Values estimated by a neural network for materials that may not exist (not first-principles results):

When amorphous tantalum yttrium hafnium silicon oxide (Ta0.42Y0.27Hf0.24Si0.07O2.075) is calculated with ML-r2SCAN (remark: a learned potential made the glass), the static relative permittivity is 18.

When Ge and Nb on each other's sites in Nb2Ge in Pnma (charge: 0) is calculated with ML-r2SCAN, the total energy change on exchanging the positions of two nearby atoms is 3.8 eV.

We ran ML-r²SCAN+rVV10 on YHf2Ga(111) in P4/mmm and found that its electron work function is 3.8 eV.

We ran ML-r2SCAN on Mg3Be in R-3 and found that its ΔHf is 0.1 eV per atom.

When a Fm-3m Ca(111)/F-43m TiNiSn(110) Schottky contact, coincidence cell 2 is calculated with ML-r²SCAN+rVV10 with HSE06 band edges (remark: this method failed a lab check), the n-SBH is 0.1 eV.

When Li2CoC8N4 in P2/m is calculated with ML-r2SCAN, the K0 is 96 GPa.

When V2H/F-terminated diamond(111) is calculated with ML-r²SCAN with HSE06 band edges (remark: this method failed a lab check), the n-SBH is 0.8 eV.

We ran an ML model of a dielectric-dependent hybrid+SOC on LaAlO3/CaHf0.25Sn0.75O3 on LSAT(001) (remark: this method failed a lab check) and found that its barrier height for holes going from LaAlO3 to CaHf0.25Sn0.75O3 is 0.7 eV.

When K2Cu2HfTe4 in P4_2/mcm is calculated with ML-r²SCAN+rVV10, the static dielectric constant κ is 9.

We ran ML-r²SCAN+rVV10 on CoCu2GeAs3 in P2/c and found that its ΔHf is 0.0 eV per atom.

We ran ML-r²SCAN with HSE06's shift on a-ScSe7S2 (remark: a learned potential made the glass; this method failed a lab check) and found that its predicted Tauc gap energy ET is 1.5 eV.

We ran ML-r²SCAN+rVV10 on amorphous indium silicon zinc oxide (In0.48Si0.37Zn0.15O1.61) (remark: a learned potential made the glass) and found that its formation energy E_f is -2.2 eV per atom.

When the Ni host with Be solute at T = 900 K is calculated with ML-r2SCAN, the ΔG_seg at grain boundaries is -0.4 eV.

We ran ML-r2SCAN on RbH2VO4 in P2_1/c and found that its effective mass (holes) is 15 mₑ.

When K at the Zn position in CuZn2GaTe4 in I-42m is calculated with an ML model of the study of a defect (r²SCAN, against HSE06's band edges) (remark: further charges may be stable), the E_form (mid-gap Fermi level, growth conditions favoring the defect) is 1.7 eV.

We ran ML-r2SCAN on Sc3Ti9Fe3Mo2 in C222 and found that its ΔHf is 0.0 eV per atom.

When N on Te's site in Te in P3121 is calculated with ML-HSE06 (remark: further charges may be stable), the acceptor level (1-/0) above Ev is 0.0 eV.

We ran ML-r²SCAN+rVV10 on amorphous Si68W19Ta13 oxynitride with 5% N (remark: a learned potential made the glass) and found that its formation energy E_f is -2.7 eV per atom.

We ran ML-r²SCAN with HSE06's shift on amorphous aluminum silicon germanium oxide (Al0.56Si0.26Ge0.18O1.72) (remark: a learned potential made the glass; this method failed a lab check) and found that its predicted Tauc gap energy ET is 5.1 eV.

We ran ML-r2SCAN on Be on O-terminated diamond(110) and found that its γ_int is -4.4 J/m^2.

We ran ML-r²SCAN+rVV10 on the Cmcm NbB(111)/P-3m1 BaMg2P2(0001) interface (remark: this method failed a lab check) and found that its interface separation energy is 1.8 J/m^2.

We ran ML-HSE06+SOC on InP1−xSbx (x = 0.0625)/Hg0.375Zn0.0625Mg0.5625Se, strained to Hg0.625Cd0.375S (001) (remark: this method failed a lab check) and found that its barrier height for electrons going from InP0.9375Sb0.0625 to Hg0.375Zn0.0625Mg0.5625Se is -0.1 eV.

When an I4_1/amd ThCl4(100)/Fm-3m Rb2TeCl6(110) stack is calculated with ML-r²SCAN+rVV10 with HSE06 band edges, the barrier height for holes going from ThCl4 to Rb2TeCl6 is -1.2 eV.

We ran ML-HSE06 on calcium monoaluminate in P6_322 and found that its predicted bandgap is 5.6 eV.